Rough figures, taken from calculations and perturbed at random

formula & symmetry & case & functional & remark & result \\
\hline
baddeleyite (zirconia) & - & (Vac_O + Vac_Zr) complex & approximate hybrid DFT (HSE06) & the host may rearrange around v_O–v_Zr(+2); a lower state of v_O–v_Zr(+2) may be missing; the host may rearrange around v_O–v_Zr(+1) & transition level below conduction band (+2/+1) 4.38 eV \\
zinc-blende CdTe & F-43m & vacancy of Te next to interstitial H & approximate hybrid DFT (HSE06) & - & transition level below conduction band (+3/+1) 1.34 eV \\
alpha-alumina & - & (O_i + O_i) complex & approximate hybrid DFT (HSE06) & - & transition level below conduction band (+2/+1) 7.67 eV \\
beta-silicon nitride & - & (O_N + O_N) complex & approximate hybrid DFT (HSE06) & the host may rearrange around O_N–O_N(-2); some electrons of O_N–O_N(-3) may be the host's own & transition level below conduction band (-2/-3) 0.69 eV \\
beta-gallium oxide & C2/m & (Ca_Ga + Ti_Ga) complex & approximate hybrid DFT (HSE06) & - & transition level below conduction band (+1/0) 3.47 eV \\